Surrogate-model predictions

| compound | theory | remark | work of separation [J/m²] |
|---|---|---|---|
| cubic InP (111)B/cubic Mg<sub>2</sub>Sn (111) junction | ML-r2SCAN+rVV10 | - | 1.34 |
| hexagonal YCu<sub>5</sub> (0001)/monoclinic Nb<sub>2</sub>O<sub>5</sub> (100) junction | ML-r2SCAN+rVV10 | this method failed a lab check: work of separation | 1.58 |
| Pca21 HfO2(210) on P63/mmc K3P(10-10) | ML-r2SCAN+rVV10 | - | 1.08 |
| cubic CoAl (111)/CsCl-type NdHg (110) junction | ML-r2SCAN+rVV10 | - | 3.23 |
| bcc V (110)/tetragonal Mo<sub>3</sub>B<sub>2</sub> (100) junction | ML-r2SCAN+rVV10 | - | 5.41 |
| brownmillerite Ba<sub>2</sub>In<sub>2</sub>O<sub>5</sub> (100)/orthorhombic SiSe<sub>2</sub> (010) junction | ML-r2SCAN+rVV10 | - | 1.44 |
| B2 TbMg (110)/ZrSi2-type HfGe<sub>2</sub> (010) junction | ML-r2SCAN+rVV10 | - | 2.44 |
| C40 NbGe<sub>2</sub> (0001)/rhombohedral PdCoO<sub>2</sub> (01-15) junction | ML-r2SCAN+rVV10 | - | 3.01 |
| fcc Pt (100)/cubic V<sub>3</sub>Si (110) junction | ML-r2SCAN+rVV10 | - | 6.22 |
| film of AgMg (110) on W-terminated WC (0001) | ML-r2SCAN+rVV10 | this method has passed no lab check, and failed one on pairs that react | 3.14 |
| cubic TaC (100)/α-Ga (001) junction | ML-r2SCAN+rVV10 | - | 1.41 |
| hexagonal V<sub>2</sub>AlC (0001)/delafossite PtCoO<sub>2</sub> (0001) junction | ML-r2SCAN+rVV10 | - | 8.42 |